Estimates for ideal, clean interfaces

| compound | method | remark | interfacial work of separation [J m-2] |
|---|---|---|---|
| Pr(0001) [P63/mmc] on top of Nb5Te4(110) [I4/m] | surrogate r2SCAN+rVV10 | - | 1.61 |
| Ba2MgWO6(111) [Fm-3m] on top of Si(110) [Fd-3m] | surrogate r2SCAN+rVV10 | - | 0.94 |
| Fm-3m Au(110) on R-3m Ba2PCl(0001) | surrogate r2SCAN+rVV10 | this method failed a lab check: work of separation | 0.65 |
| ZnAl2Te4(100) [I-4] on top of InP(100) [F-43m] | surrogate r2SCAN+rVV10 | - | 1.31 |
| NiGe(011) [Pnma] on top of Cu3Al(001) [Pmmn] | surrogate r2SCAN+rVV10 | - | 2.44 |
| PdAs2(100) [Pa-3] on top of BaPbO3(121) [Imma] | surrogate r2SCAN+rVV10 | this method failed a lab check: work of separation | 1.48 |
| TaB2(10-11) [P6/mmm] on top of TaN(10-10) [P-6m2] | surrogate r2SCAN+rVV10 | - | 2.29 |
| P4/mbm Hf3Si2(100) on Cmc21 Mg2PN3(100) | surrogate r2SCAN+rVV10 | this method failed a lab check: work of separation | 1.8 |
| Sb(0001) [R-3m] on top of NaLuS2(0001) [R-3m] | surrogate r2SCAN+rVV10 | this method failed a lab check: work of separation | 0.33 |
| Ce(111) on MgO(001) (rock salt structure) | surrogate r2SCAN+rVV10 | this method failed a lab check: a work of adhesion's change between two substrates | 0.95 |
| MnAl(001) [P4/mmm] on top of Y2MoO6(100) [C2/c] | surrogate r2SCAN+rVV10 | this method failed a lab check: work of separation | 2.08 |
| NbRu(101) [P4/mmm] on top of MgH2(101) [P42/mnm] | surrogate r2SCAN+rVV10 | this method failed a lab check: work of separation | 2.51 |
| Pm-3m ScAl3(100) on Pnma BiCuS2(001) | surrogate r2SCAN+rVV10 | this method failed a lab check: work of separation | 1.71 |
| Cu(110) [Fm-3m] on top of CaCl2(110) [Pnnm] | surrogate r2SCAN+rVV10 | this method failed a lab check: work of separation | 0.49 |
| TaB2(10-11) [P6/mmm] on top of Ge(110) [Fd-3m] | surrogate r2SCAN+rVV10 | this method failed a lab check: work of separation | 1.99 |
| Ti2GaN(0001) [P63/mmc] on top of ZnSnO3(11-20) [R3c] | surrogate r2SCAN+rVV10 | this method failed a lab check: work of separation | 4.86 |